Surrogate-model predictions

formula; system; method; remark; result
4H-CSi; Cl_C-Sc_Si complex; ML-estimated HSE06 hybrid DFT; shallow levels aren't counted; transition level below conduction band (0/-1) 0.3 eV
diamond (C); S_C-Feᵢ complex; estimated HSE06 hybrid DFT; shallow levels aren't counted; transition level below conduction band (+3/+2) 4.97 eV
m-HfO₂; La_Hf-Oᵢ complex; surrogate HSE06 hybrid DFT; shallow levels aren't counted; transition level below conduction band (0/-1) 4.43 eV